Estimates for ideal, clean interfaces

Fm-3m NdTe(100) on P212121 Ag2SiO3(001)
functional: surrogate r²SCAN+rVV10
remark: this method failed a lab check: work of separation
separation work: 1.87 J m-2